Machine-learning estimates, not calculations

When Pm-3m HoTl(100) on Pnma Nb2C(100) is calculated with estimated r2SCAN+rVV10, the work of separation W_sep is 3.6 J/m².
We ran estimated r2SCAN+rVV10 on ErMg(100) [Pm-3m]/TiN(100) [Fm-3m] and found that its work of separation W_sep is 2.1 J/m².
When YB6(111) [Pm-3m]/RhTe(10-10) [P63/mmc] is calculated with estimated r2SCAN+rVV10, the work of separation W_sep is 0.6 J/m².
We ran estimated r2SCAN+rVV10 on Fe(110) [Im-3m]/PbZrO3(001) [Pbam] (remark: this method failed a lab check: work of separation) and found that its work of separation W_sep is 1.5 J/m².
We ran estimated r2SCAN+rVV10 on Ir4Si5(001) [P21/m]/LaPd3(110) [Pm-3m] and found that its work of separation W_sep is 3.7 J/m².
When Ba3MgNb2O9(0001) [P-3m1]/CoAl2O4(111) [Fd-3m] is calculated with estimated r2SCAN+rVV10, the work of separation W_sep is 1.1 J/m².
We ran estimated r2SCAN+rVV10 on WC(11-20) [P-6m2]/Mg(0001) [P63/mmc] and found that its work of separation W_sep is 2.6 J/m².
When YCu5(0001) [P6/mmm]/CdSe(100) [F-43m] is calculated with estimated r2SCAN+rVV10 (remark: this method failed a lab check: work of separation), the work of separation W_sep is 2 J/m².
We ran estimated r2SCAN+rVV10 on VNi3(112) [I4/mmm]/NbGe2(0001) [P6222] and found that its work of separation W_sep is 4.4 J/m².
When I41md NbAs(001) on Pm-3m HoRh(110) is calculated with estimated r2SCAN+rVV10, the work of separation W_sep is 3.4 J/m².
When TiRu(110) [Pm-3m]/Bi4O7(010) [P-1] is calculated with estimated r2SCAN+rVV10 (remark: this method failed a lab check: work of separation), the work of separation W_sep is 2.9 J/m².
When VIr3(100) [Pm-3m]/NbN(10-12) [P-6m2] is calculated with estimated r2SCAN+rVV10, the work of separation W_sep is 5 J/m².
We ran estimated r2SCAN+rVV10 on As(0001) [R-3m]/CuSe2(010) [Pnnm] and found that its work of separation W_sep is 0.3 J/m².
We ran estimated r2SCAN+rVV10 on Pm-3m ZrRu(111) on Cmce LaOS(111) (remark: this method failed a lab check: work of separation) and found that its work of separation W_sep is 2.8 J/m².
When I4/mmm TiAl3(001) on Pm-3m NdZn(100) is calculated with estimated r2SCAN+rVV10, the work of separation W_sep is 3 J/m².
When Ru(0001) [P63/mmc]/HfO2(111) [Fm-3m] is calculated with estimated r2SCAN+rVV10 (remark: this method failed a lab check: work of separation), the work of separation W_sep is 1.4 J/m².
We ran estimated r2SCAN+rVV10 on K2MgH4(001) [I4/mmm]/VFeSb(100) [F-43m] and found that its work of separation W_sep is 1.1 J/m².
We ran estimated r2SCAN+rVV10 on C2/c Ta2O5(100) on R-3 BaSnF6(01-12) and found that its work of separation W_sep is 0.8 J/m².
When TaGe2(10-10) [P6222]/InSb(100) [F-43m] is calculated with estimated r2SCAN+rVV10 (remark: this method failed a lab check: work of separation), the work of separation W_sep is 1.6 J/m².
We ran estimated r2SCAN+rVV10 on ThN(110) [Fm-3m]/BiAlO3(11-20) [R3c] (remark: this method failed a lab check: work of separation) and found that its work of separation W_sep is 3.8 J/m².
We ran estimated r2SCAN+rVV10 on Pm-3m SrTl(110) on R3m InSe(0001) (remark: this method failed a lab check: work of separation) and found that its work of separation W_sep is 0.6 J/m².
We ran estimated r2SCAN+rVV10 on Co2MnSn(100) [Fm-3m]/Cu15Si4(100) [I-43d] and found that its work of separation W_sep is 3.8 J/m².
We ran estimated r2SCAN+rVV10 on Pm-3m TiRu(110) on F-43m CuI(110) (remark: this method failed a lab check: work of separation) and found that its work of separation W_sep is 1.6 J/m².
When P63/mcm Zr5Al3C(10-10) on P63/mmc InGaO3(0001) is calculated with estimated r2SCAN+rVV10 (remark: this method failed a lab check: work of separation), the work of separation W_sep is 3.1 J/m².
When YB2(11-20) [P6/mmm]/Bi2TeO6(010) [Cmce] is calculated with estimated r2SCAN+rVV10 (remark: this method failed a lab check: work of separation), the work of separation W_sep is 3.2 J/m².
We ran estimated r2SCAN+rVV10 on BaSnO3(110) [Pm-3m]/Ag2O(110) [Pn-3m] and found that its work of separation W_sep is 1.1 J/m².
We ran estimated r2SCAN+rVV10 on I4/mmm Gd2BiO2(103) on C2/m Ti8Se3(001) and found that its work of separation W_sep is 2.2 J/m².
We ran estimated r2SCAN+rVV10 on BaAgP(10-10) [P63/mmc]/ZrSiO4(110) [I41/amd] and found that its work of separation W_sep is 0.4 J/m².
When Co2FeSi(100) [Fm-3m]/CaTiO3(010) [Pnma] is calculated with estimated r2SCAN+rVV10 (remark: this method failed a lab check: work of separation), the work of separation W_sep is 2.7 J/m².
We ran estimated r2SCAN+rVV10 on VTc(100) [Pm-3m]/TbHg(110) [Pm-3m] and found that its work of separation W_sep is 3.3 J/m².
When Ti3Al(0001) [P63/mmc]/InGaAs2(100) [P-4m2] [zincblende (110)] is calculated with estimated r2SCAN+rVV10 (remark: this method failed a lab check: work of separation), the work of separation W_sep is 2.5 J/m².
When CuAu(101) in contact with ZrO2(100) (polar orthorhombic hafnia type) is calculated with estimated r2SCAN+rVV10 (remark: this method failed a lab check: a work of adhesion's change between two substrates), the work of separation W_sep is 0.9 J/m².